Machine-learning estimates, not calculations

compound  case  functional  remark  ε(+2/+1) above the valence band maximum [eV]
monoclinic HfO2  Ti_Hf-K_i complex  ML-HSE06  shallow levels aren't counted  0.25